These calculated values have been blurred a little, so none is exact

crystal; symmetry; system; theory; remark; result
polar orthorhombic HfO2; Pca2_1, no. 29; aluminum-zirconium pair (Al_{Hf}–Zr_{Hf}); approximate HSE06 hybrid DFT; -; transition level below conduction band (0/-1) 4.99 eV
4H-SiC; P63mc; B on C's site next to interstitial H; approximate HSE06 hybrid DFT; -; binding energy (positive if they attract) (between neutral defects) 3.53 eV
GaP; F-43m, no. 216; Mn_{i} diffusion, zinc-blende, +2 charge state, unpaired electrons: 5; approximate r2SCAN meta-GGA; -; migration barrier (in all three dimensions) 0.87 eV
sapphire (Al2O3); -; carbon-chlorine pair (C_{O}–Cl_{O}); approximate HSE06 hybrid DFT; "C_O–Cl_O(+7) has rearranged away from the named sites; C_O–Cl_O(+7) may not be converged; the host may rearrange around C_O–Cl_O(+7); C_O(+6) may not be converged"; binding energy (positive if they attract) (C_O(+6) + Cl_O(+1) → C_O–Cl_O(+7)) -2.22 eV
diamond-cubic Ge; -; bismuth-fluorine pair (Bi_{Ge}–F_{i}); approximate HSE06 hybrid DFT; -; binding energy (positive if they attract) (between neutral defects) 1.64 eV
2H-WSe2; P6_3/mmc, no. 194; oxygen-vacancy pair (O_{Se}–V_{Se}); approximate HSE06 hybrid DFT; -; binding energy (positive if they attract) (between neutral defects) -0.17 eV
α-quartz SiO2; -; germanium-lithium pair (Ge_{Si}–Li_{i}); approximate HSE06 hybrid DFT; -; binding energy (positive if they attract) (between neutral defects) 1.74 eV